Values estimated by a neural network (not first-principles results)

| Compound | Space group | Case | Method | Remark | Result |
|---|---|---|---|---|---|
| Cs2MgSn3S8 | P212121 | - | ML-r2SCAN+rVV10 | - | hole mass 4.7 m_e |
| BaO<sub>13</sub>Zr<sub>6</sub> | P-1, #2 | - | ML-HSE06, on the structure from r2SCAN | - | electronic permittivity 4.11 |
| CaCdSeS | P3m1 | (01-11) surface | ML-r2SCAN+rVV10 | - | surface energy 0.57 J/m² |
| Ba<sub>2</sub>O<sub>4</sub>Zr | P31m, #157 | - | ML-HSE06 | - | electronic permittivity 3.84 |
| CCrO<sub>3</sub> | R3m, #160 | - | ML-rev-vdW-DF2 | - | energy of formation -1.52 eV per atom |
| amorphous Hf<sub>4</sub>N (mass density 2.281 g cm⁻³) | - | - | ML-r2SCAN+rVV10 | a learned potential made the glass | formation energy -0.57 eV/atom |
| CaO<sub>17</sub>Sc<sub>4</sub>Si<sub>5</sub> | P2<sub>1</sub>/m, #11 | - | ML-r2SCAN0 | without LO-TO splitting | top optical phonon 1164 cm⁻¹ |
| ordered LiTa<sub>0.5</sub>Nb<sub>0.5</sub>O<sub>3</sub> | R3, #146 | Nb_Ta + Ta_Nb antisite pair, charge: 0 | ML-r²SCAN | - | energy to exchange two nearby atoms -0.02 eV |
| Ba2Ti2GeO8 | Cmm2 | - | ML-r²SCAN | without LO-TO splitting | top optical phonon 894 cm⁻¹ |
| Cr<sub>3</sub>Mg<sub>2</sub>O<sub>8</sub>Sc | R-3m, #166 | - | ML-r2SCAN+rVV10, quasi-harmonic to first order | - | mean linear thermal expansion at 300 K by r2SCAN 4.8 10⁻⁶/K |
| AlBr<sub>6</sub>Fe | C2/c, #15 | (111) face | ML-r2SCAN+U | - | ionization potential 7.26 eV |
| amorphous Si60Ba20B12Al8 oxynitride with 50% N | - | - | ML-r²SCAN | a learned potential made the glass | static dielectric constant 8.8 |